Formula & Space group & Method & Remark & Top optical phonon [cm-1] \\
\hline
Cu₃Fe₆Zr₃P₁₀ & P4/m, no. 83 & ML-r2SCAN & without LO-TO splitting & 424 \\
Ac₂GeCBr₂N₄ & P2₁/m, no. 11 & ML-r2SCAN & without LO-TO splitting & 2378 \\